Estimates for ideal, clean interfaces

Compound & Functional & Interface separation energy [J m⁻²] \\
\hline
Fm-3m Rh(111) on Imm2 Cu2GeTe3(101) & surrogate r2SCAN+rVV10 & 2.46 \\
P42/mnm CoF2(100) on P42/mnm MnF2(110) & surrogate r2SCAN+rVV10 & 0.83 \\